Within ML-DFT-r2SCAN, Cu4Zn4Al (I4/mmm) is found to have a bulk modulus of 130 GPa.